ML-DFT-r2SCAN predicts that monoclinic Ca₂Mn (space group No. 12) has an estimated band gap of 0.00 eV.

ML-DFT-r2SCAN gives tetragonal ScZr₃Ru₂Al₆ (space group No. 131) an estimated band gap of 0.00 eV.

ML-DFT-PBEsol predicts that RuNbFe4Ge2 (space group P4/mmm) has an estimated band gap of 0.00 eV.

ML-r2SCAN+U gives triclinic La₁₁V₄O₂₆ (space group No. 2) an estimated band gap of 0.70 eV.